Learned estimates of DFT results for possibly hypothetical materials:

[ML-r2SCAN] CeMn2Al10Co2Pd2 (Pnma): absorption cross section per unit volume of a small sphere in water from 700 to 1350 nm = 4.98 μm²/μm³
[ML-r²SCAN+rVV10] La10Te3As3AuSe3 (Cm): absorption cross section per unit volume of a small sphere in water from 700 to 1350 nm = 16.5 μm²/μm³
[ML-r²SCAN+rVV10] Y4FeTeS2 (Ima2): absorption cross section per unit volume of a small sphere in water from 700 to 1350 nm = 8.27 μm²/μm³
[ML-r2SCAN] Sr2Rh2Al3 (C2/m): absorption cross section per unit volume of a small sphere in water from 700 to 1350 nm = 7.03 μm²/μm³
[ML-r2SCAN] Hf2Ta4Co2Mo4C9 (C2/m): absorption cross section per unit volume of a small sphere in water from 700 to 1350 nm = 4.45 μm²/μm³
[ML-r2SCAN] Sr2Pt6As (C2/m): absorption cross section per unit volume of a small sphere in water from 700 to 1350 nm = 4.87 μm²/μm³
[ML-r2SCAN] YMg3Al8 (P3m1): absorption cross section per unit volume of a small sphere in water from 700 to 1350 nm = 2.27 μm²/μm³
[ML-r²SCAN+rVV10] YBiCoS5 (P63/mmc): absorption cross section per unit volume of a small sphere in water from 700 to 1350 nm = 5.79 μm²/μm³
[ML-r2SCAN] Hf2Zn2Si (Cmmm): absorption cross section per unit volume of a small sphere in water from 700 to 1350 nm = 5.00 μm²/μm³
[ML-r2SCAN] RuNbSi2As2 (Pm): absorption cross section per unit volume of a small sphere in water from 700 to 1350 nm = 3.53 μm²/μm³
[ML-r2SCAN] Sr3CaZn4 (P4/mmm): absorption cross section per unit volume of a small sphere in water from 700 to 1350 nm = 7.22 μm²/μm³
[ML-r2SCAN] SiPtMn (P63/mmc): absorption cross section per unit volume of a small sphere in water from 700 to 1350 nm = 5.69 μm²/μm³